# ML estimates for materials that may not exist

1. RbZnSb (P-6m2), germanium on the antimony site: ML-r2SCAN+rVV10 with HSE06 band edges (remark: further charges may be stable) transition level ε(0/-1) measured from the VBM 0.24 eV
2. MgSc2MoO6 (R3), scandium vacancy: ML-r2SCAN with HSE06 band edges (remark: further charges may be stable) transition level ε(0/-1) measured from the VBM 1.20 eV
3. YTmO3 (Ibca), yttrium vacancy: ML-HSE06 hybrid DFT (remark: further charges may be stable; 4f levels left out) transition level ε(0/-1) measured from the VBM 1.45 eV
4. FeAs4 (C2221), germanium on the arsenic site: ML-HSE06 hybrid DFT (remark: further charges may be stable) transition level ε(0/-1) measured from the VBM 0.36 eV
5. RbYO2 (R-3m), rubidium vacancy: ML-r2SCAN with HSE06 band edges (remark: further charges may be stable) transition level ε(0/-1) measured from the VBM 0.86 eV
6. La4N2Te2Se (C2/m), tellurium vacancy: ML-HSE06 hybrid DFT (remark: further charges may be stable) transition level ε(0/-1) measured from the VBM 1.75 eV
7. Ag2AlGaTe4 (I-4), Ni on Ga's site: ML-r2SCAN with HSE06 band edges (remark: further charges may be stable) transition level ε(0/-1) measured from the VBM 0.44 eV
8. HgCd2SeS2 (Cmc21), Li on Hg's site: ML-HSE06 hybrid DFT (remark: further charges may be stable) transition level ε(0/-1) measured from the VBM 0.05 eV
9. BaMg5Bi4 (P-3m1), potassium on the barium site: ML-HSE06 hybrid DFT (remark: further charges may be stable) transition level ε(0/-1) measured from the VBM 0.01 eV
10. ZnTe (zinc telluride), oxygen on the tellurium site: ML-HSE06 hybrid DFT (remark: further charges may be stable) transition level ε(0/-1) measured from the VBM 1.79 eV
11. Cu2CdGeSe4 (copper cadmium germanium selenide) (I-42m), lithium on the cadmium site: ML-HSE06 hybrid DFT (remark: further charges may be stable) transition level ε(0/-1) measured from the VBM 0.05 eV
12. Y4Be3Zn14S23 (P21), zinc-on-beryllium antisite: ML-r2SCAN with HSE06 band edges (remark: further charges may be stable) transition level ε(0/-1) measured from the VBM 3.26 eV
13. In4Sn3O12 (P1), zinc on the indium site: ML-r2SCAN with HSE06 band edges (remark: further charges may be stable) transition level ε(0/-1) measured from the VBM 1.29 eV
14. Ba3Zn2Sb2PbF22 (I-4), F vacancy: ML-r2SCAN with HSE06 band edges (remark: further charges may be stable) transition level ε(0/-1) measured from the VBM 4.06 eV
15. HgAlCl4 (P-1), mercury interstitial: ML-r2SCAN+rVV10 with HSE06 band edges (remark: further charges may be stable) transition level ε(0/-1) measured from the VBM 3.02 eV
16. ZnN4 (P41212), carbon on the nitrogen site: ML-DD-RSH-CAM (remark: further charges may be stable) transition level ε(0/-1) measured from the VBM 2.31 eV
17. GaS (gallium(II) sulfide) (R-3m), gallium vacancy: ML-HSE06 hybrid DFT (remark: further charges may be stable) transition level ε(0/-1) measured from the VBM 0.17 eV
18. SrTe (strontium telluride) (Fm-3m), sodium on the strontium site: ML-HSE06 hybrid DFT (remark: further charges may be stable) transition level ε(0/-1) measured from the VBM 0.12 eV
19. Na3Ag3Te2O6F6 (R-3), Na vacancy: ML-HSE06 hybrid DFT (remark: further charges may be stable) transition level ε(0/-1) measured from the VBM 0.53 eV
20. FrLi2As (Pmmn), francium interstitial: ML-r2SCAN+rVV10 with HSE06 band edges (remark: further charges may be stable) transition level ε(0/-1) measured from the VBM 1.36 eV
21. AgCd2AlTe4 (I-42m), silicon on the aluminum site: ML-HSE06 hybrid DFT (remark: further charges may be stable) transition level ε(0/-1) measured from the VBM 1.64 eV
22. NaAsF6 (R-3), F vacancy: ML-r2SCAN with HSE06 band edges (remark: further charges may be stable) transition level ε(0/-1) measured from the VBM 5.72 eV
23. Ba2GaGeN (P21/m), potassium on the barium site: ML-HSE06 hybrid DFT (remark: further charges may be stable) transition level ε(0/-1) measured from the VBM 0.00 eV
24. SnSeS (P3m1), nickel on the tin site: ML-r2SCAN+rVV10 with HSE06 band edges (remark: further charges may be stable) transition level ε(0/-1) measured from the VBM 1.31 eV